Properties predicted by machine learning for materials that may not exist (not first-principles results):

When Hf2Ga on AlN(0001) is calculated with ML-r²SCAN, the interface energy is 1.5 J/m².

When ZrSi2 on CdS(000-1) is calculated with ML-r²SCAN, the interface energy is -0.9 J/m².

When Ta₂Ni deposited on InGaAs₂ (110) is calculated with ML-r²SCAN, the interface energy is 0.8 J/m².

We ran ML-r²SCAN on TaC deposited on BeTe (110) and found that its interface energy is 1.5 J/m².

We ran ML-r²SCAN on ScNiSi deposited on ZnTe (110) and found that its interface energy is 0.4 J/m².

We ran ML-r²SCAN on MgRh deposited on ZnO (0001) and found that its interface energy is 0.0 J/m².

We ran ML-r²SCAN on WNi₄ deposited on diamond (110) and found that its interface energy is 3.8 J/m².

When NbAl3 on Si(001), with segregated Ti is calculated with ML-r²SCAN, the interface energy is 1.0 J/m².

When VIr₃ deposited on Si (111), with segregated As is calculated with ML-r²SCAN, the interface energy is -0.1 J/m².

We ran ML-r²SCAN on Pd on H-terminated diamond(111) and found that its interface energy is 0.5 J/m².

We ran ML-r²SCAN on NiSi deposited on 3C-SiC (100) and found that its interface energy is 2.0 J/m².

We ran ML-r²SCAN on CaMg₂ deposited on Si (110) and found that its interface energy is 0.2 J/m².

We ran ML-r²SCAN on FeB₄ deposited on AlGaSb₂ (001) and found that its interface energy is 1.5 J/m².

When ZrRu deposited on AlP (110) is calculated with ML-r²SCAN, the interface energy is 0.8 J/m².

When PtGe deposited on α-Ga₂O₃ (0001) is calculated with ML-r²SCAN, the interface energy is 1.4 J/m².

When TaPt₂ deposited on In₂AsP (001) is calculated with ML-r²SCAN, the interface energy is 1.0 J/m².